# A fitted model's guesses for materials that may not exist (not simulated directly)

With ML-DFT-r2SCAN, we obtain for TiSi3Ir15Au2 (No. 143) a formation enthalpy of -0.29 eV atom⁻¹. Calculations on glassy Ge43Si7Se50 (at.%) with ML-r2SCAN+D3 (remark: a learned potential made the glass) yield an energy of formation (E_form) of -0.15 eV atom⁻¹. Calculations on a (101) slab of Sc-Ta-Ru compound Sc3TaRu4 (No. 139) with ML-DFT-r2SCAN yield a surface energy γ of 2.54 J/m². Calculations on CdF2·H2O (No. 5) with ML-r2SCAN+rVV10 yield an electron effective mass m* of 0.46 m_e. With ML-DFT-r2SCAN, we obtain for a (601) slab of tantalum cobalt germanide (Ta3Co12Ge2) (No. 21) a surface energy γ of 2.39 J/m². Calculations on monolayer antimonene on Ru(10-10) with ML-r2SCAN+rVV10 with HSE06 band edges (remark: this method failed a lab check) yield an electron Schottky barrier of 0.96 eV. Calculations on β-AlGaO3/β-Al0.5In0.5GaO3 on β-Al0.75Ga1.25O3(010) with an ML model of a dielectric-dependent hybrid + SOC (remark: this method failed a lab check) yield a band offset CBM(β-Al0.5In0.5GaO3) − CBM(β-AlGaO3) of -1.33 eV. Calculations on interstitial Li in LiBiS2 (P3m1) (in the growth that favours it most) with ML-r2SCAN with HSE06 band edges (remark: further charges may be stable) yield a formation energy with the Fermi level at midgap of 0.26 eV. With ML-DFT-HSE06, we obtain for a (310) slab of hafnium germanide (HfGe53) (No. 216) (from the bulk band edges) an E_vac − E_VBM of 4.76 eV. With ML-DFT-r2SCAN, we obtain for a (331) slab of Ta-Mo-Ir compound Ta2MoIr (No. 225) a surface energy γ of 2.88 J/m². With ML-r2SCAN+rVV10, we obtain for GaAgTeSe (No. 24) an incompressibility of 54 GPa. Calculations on Sn3MgEu2As4P2 (No. 15) with ML-r2SCAN+rVV10 yield an average lattice thermal conductivity κL at 300 K without isotope scattering (Boltzmann transport equation, r2SCAN) of 1.68 W/(m K).